Estimated by a model fitted to DFT

When Pm-3m ScPd3(110) on Cmce KO(110) is calculated with estimated r²SCAN+rVV10 (remark: this method failed a lab check: work of separation), the work of separation is 1.01 J/m^2. We ran estimated r²SCAN+rVV10 on Fm-3m Al(100) on Pa-3 MgSe2(110) (remark: this method failed a lab check: work of separation) and found that its work of separation is 1.01 J/m^2. We ran estimated r²SCAN+rVV10 on Pm-3m TbZn(110) on C2/m TiO(20-1) and found that its work of separation is 2.29 J/m^2. We ran estimated r²SCAN+rVV10 on P-6m2 GaSe(0001) on Fm-3m BaO(100) and found that its work of separation is 0.3 J/m^2. We ran estimated r²SCAN+rVV10 on bcc Na(100)/antiperovskite Ti₃InN(111) and found that its work of separation is 1.07 J/m^2. When P-62m Pd2Si(0001) on P-3m1 Hf2N2S(0001) is calculated with estimated r²SCAN+rVV10 (remark: this method failed a lab check: work of separation), the work of separation is 1.81 J/m^2. When L12 NbRh₃(111)/hexagonal Dy(101̄0) is calculated with estimated r²SCAN+rVV10, the work of separation is 3.63 J/m^2. We ran estimated r²SCAN+rVV10 on P4/mmm MnIr(112) on R-3c Al6Ge5(10-11) (remark: this method failed a lab check: work of separation) and found that its work of separation is 3.26 J/m^2. When P4/mmm CuAu(110) on P63/mcm Ta5N6(0001) is calculated with estimated r²SCAN+rVV10, the work of separation is 2.71 J/m^2. When cubic NiMnSb(111)/hexagonal Sc₅Si₃(0001) is calculated with estimated r²SCAN+rVV10, the work of separation is 2.82 J/m^2. When Pm-3m BaMoO3(110) on Pm-3m AuZn(111) is calculated with estimated r²SCAN+rVV10, the work of separation is 1.22 J/m^2. We ran estimated r²SCAN+rVV10 on antifluorite K₂S(111)/cubic CdTe(111)A and found that its work of separation is 0.51 J/m^2. When cubic LiZn(100)/cubic SrTiO₃(100) is calculated with estimated r²SCAN+rVV10 (remark: this method failed a lab check: work of separation), the work of separation is 1.56 J/m^2. When I41md NbAs(103) on P-3m1 Co2AlSi2(0001) is calculated with estimated r²SCAN+rVV10, the work of separation is 1.9 J/m^2. We ran estimated r²SCAN+rVV10 on fcc Au(100)/A15 Nb₃Te(100) and found that its work of separation is 3.26 J/m^2. We ran estimated r²SCAN+rVV10 on α-Ti₃AlC₂(0001)/cubic Nb₃Sn(110) and found that its work of separation is 3.8 J/m^2. When L21 Co₂FeAl(110)/trigonal BaZnO₂(011̄2) is calculated with estimated r²SCAN+rVV10 (remark: this method failed a lab check: work of separation), the work of separation is 1.56 J/m^2. When hexagonal ZrNi₃(0001)/rhombohedral ZnTiO₃(0001) is calculated with estimated r²SCAN+rVV10 (remark: this method failed a lab check: work of separation), the work of separation is 2.71 J/m^2. We ran estimated r²SCAN+rVV10 on orthorhombic TlF(100)/orthorhombic AlGaN₂(100) [wurtzite (11-20)] and found that its work of separation is 0.58 J/m^2. We ran estimated r²SCAN+rVV10 on Al₃Sc(111) deposited on TaN-terminated Ta₂N(101̄1) (ε-Fe2N type) (remark: this method has passed no lab check, and failed one on pairs that react) and found that its work of separation is 2.52 J/m^2. When tetragonal Nb₅Si₃(100)/tetragonal Mo₅Ge₃(100) is calculated with estimated r²SCAN+rVV10, the work of separation is 3.91 J/m^2. We ran estimated r²SCAN+rVV10 on cubic Ca₃SnO(110)/cubic Tl₂PtCl₆(110) and found that its work of separation is 1.72 J/m^2. We ran estimated r²SCAN+rVV10 on hexagonal ZnO(101̄0)/trigonal MgO₂H₂(0001) and found that its work of separation is 0.92 J/m^2. We ran estimated r²SCAN+rVV10 on cubic LaMg(110)/rhombohedral KErS₂(0001) (remark: this method failed a lab check: work of separation) and found that its work of separation is 0.19 J/m^2.